Crystal, Symmetry, Case, Method, Remark, Result
beryllium carbide (Be2C), No. 225, "Si_Be center, under the most favorable growth conditions for the defect", ML-r2SCAN with HSE06 band edges, further charges may be stable, formation energy with Fermi level in mid gap 2.68 eV
Ag2ZnSiO2Se2, No. 5, "v_O center, under the most favorable growth conditions for the defect", ML-r2SCAN+rVV10 with HSE06 band edges, further charges may be stable, formation energy with Fermi level in mid gap 1.82 eV
titanium vanadium molybdenum oxide TiV5MoO16, No. 200, Ti_i center, "an ML model of the study of a defect (r2SCAN, against HSE06's band edges)", further charges may be stable, "defect's formation energy in mid-gap, under the growth that favours it 0.85 eV"
Mg2NBr, Pna21, Sm on Mg's site, "an ML model of the study of a defect (r2SCAN, against HSE06's band edges, with one trapped carrier's self-interaction removed)", further charges may be stable, "defect's formation energy in mid-gap, under the growth that favours it 0.69 eV"
lutetium vanadium indium oxide LuV2InO8, No. 2, "vanadium self-interstitial, under the most favorable growth conditions for the defect", ML-r2SCAN with HSE06 band edges, further charges may be stable, formation energy with Fermi level in mid gap 0.49 eV
tetrafluoroethylene (C2F4), No. 14, H_i center, "an ML model of the study of a defect (r2SCAN+rVV10, against HSE06's band edges)", further charges may be stable, "defect's formation energy in mid-gap, under the growth that favours it 1.94 eV"
ordered Mg0.25Hg0.75Te, No. 215, "Cr_Mg center, under the most favorable growth conditions for the defect", ML-r2SCAN+rVV10 with HSE06 band edges, further charges may be stable, formation energy with Fermi level in mid gap 0.90 eV
strontium magnesium silicide SrMgSi, No. 62, "v_Si center, under the most favorable growth conditions for the defect", ML-r2SCAN with HSE06 band edges, further charges may be stable, formation energy with Fermi level in mid gap 1.01 eV
MgSnAsN, No. 24, Co_Mg center, "an ML model of the study of a defect (r2SCAN+rVV10, against HSE06's band edges)", further charges may be stable, "defect's formation energy in mid-gap, under the growth that favours it 1.41 eV"
Zn2AlSbTe2, No. 9, Mg_Al center, "an ML model of the study of a defect (r2SCAN+rVV10, against HSE06's band edges)", further charges may be stable, "defect's formation energy in mid-gap, under the growth that favours it 0.28 eV"
HgGa4As4Se, No. 160, "v_As center, under the most favorable growth conditions for the defect", ML-r2SCAN+rVV10 with HSE06 band edges, further charges may be stable, formation energy with Fermi level in mid gap 2.32 eV
PtSiS3, No. 12, "v_S center, under the most favorable growth conditions for the defect", ML-r2SCAN+rVV10 with HSE06 band edges, further charges may be stable, formation energy with Fermi level in mid gap 2.02 eV
Be2SnSiAs4, I-4, V on Si's site, "an ML model of the study of a defect (r2SCAN, against HSE06's band edges)", further charges may be stable, "defect's formation energy in mid-gap, under the growth that favours it 1.06 eV"
calcium zirconium vanadium oxide CaZrV2O8, No. 119, "Pb_Zr center, under the most favorable growth conditions for the defect", ML-r2SCAN with HSE06 band edges, further charges may be stable, formation energy with Fermi level in mid gap 1.67 eV
La2CdGeO6, No. 148, "Ge_Cd center, under the most favorable growth conditions for the defect", ML-r2SCAN with HSE06 band edges, further charges may be stable, formation energy with Fermi level in mid gap 0.43 eV
magnesium orthovanadate (Mg3V2O8), No. 64, Ti_V center, "an ML model of the study of a defect (r2SCAN, against HSE06's band edges)", further charges may be stable, "defect's formation energy in mid-gap, under the growth that favours it 1.21 eV"
bismuth thorium ruthenium oxide Bi2ThRuO6, No. 14, "Ru_Bi center, under the most favorable growth conditions for the defect", ML-r2SCAN with HSE06 band edges, further charges may be stable, formation energy with Fermi level in mid gap 1.64 eV
magnesium heptaboride (MgB7), No. 74, H_i center, "an ML model of the study of a defect (r2SCAN, against HSE06's band edges)", further charges may be stable, "defect's formation energy in mid-gap, under the growth that favours it 1.02 eV"
tin disulfide (SnS2), No. 164, "v_Sn center, under the most favorable growth conditions for the defect", ML-r2SCAN+rVV10 with HSE06 band edges, further charges may be stable, formation energy with Fermi level in mid gap 2.29 eV
Cu2In2Se3S, No. 5, "Sb_S center, under the most favorable growth conditions for the defect", ML-r2SCAN with HSE06 band edges, further charges may be stable, formation energy with Fermi level in mid gap 1.13 eV
strontium zirconium oxide Sr2Zr7O16, No. 148, "Rh_Sr center, under the most favorable growth conditions for the defect", ML-r2SCAN with HSE06 band edges, further charges may be stable, formation energy with Fermi level in mid gap 1.61 eV
sodium zinc oxide Na6ZnO4, No. 186, "Na_Zn center, under the most favorable growth conditions for the defect", ML-r2SCAN with HSE06 band edges, further charges may be stable, formation energy with Fermi level in mid gap 0.46 eV
Pb2GeS4, No. 4, "Tl_Pb center, under the most favorable growth conditions for the defect", ML-r2SCAN+rVV10 with HSE06 band edges, further charges may be stable, formation energy with Fermi level in mid gap 0.01 eV
cesium scandium telluride CsSc3Te5, No. 12, "Sc_Te center, under the most favorable growth conditions for the defect", ML-r2SCAN+rVV10 with HSE06 band edges, further charges may be stable, formation energy with Fermi level in mid gap 2.30 eV
Li3ScO3, R-3, "Er on Li's site, in the growth that favours it most", ML-r2SCAN with HSE06 band edges, further charges may be stable, formation energy with Fermi level in mid gap -0.11 eV
zinc silicon phosphide (ZnSiP2), No. 122, "P_i center, under the most favorable growth conditions for the defect", ML-r2SCAN with HSE06 band edges, further charges may be stable, formation energy with Fermi level in mid gap 3.51 eV
calcium gallium aluminum selenide Ca2GaAlSe4, No. 121, "Ga_Al center, under the most favorable growth conditions for the defect", ML-r2SCAN with HSE06 band edges, further charges may be stable, formation energy with Fermi level in mid gap 0.04 eV
K5CuP2, P63/mmc, "Cu vacancy, in the growth that favours it most", ML-r2SCAN+rVV10 with HSE06 band edges, further charges may be stable, formation energy with Fermi level in mid gap 0.64 eV
lithium strontium lanthanum arsenide LiSrLaAs2, No. 186, "Dy_Li center, under the most favorable growth conditions for the defect", ML-r2SCAN with HSE06 band edges, further charges may be stable, formation energy with Fermi level in mid gap 0.31 eV
Ag3Cu3P2S8, No. 1, "Mg_Cu center, under the most favorable growth conditions for the defect", ML-r2SCAN with HSE06 band edges, further charges may be stable, formation energy with Fermi level in mid gap 1.08 eV
NOS2Y3, C2/m, "Mn-on-Y substitution, in the growth that favours it most", ML-r2SCAN with HSE06 band edges, further charges may be stable, formation energy with Fermi level in mid gap 2.18 eV
neodymium nickel antimonide NdNiSb, No. 216, "Nd_Sb center, under the most favorable growth conditions for the defect", ML-r2SCAN+rVV10 with HSE06 band edges, further charges may be stable, formation energy with Fermi level in mid gap 3.28 eV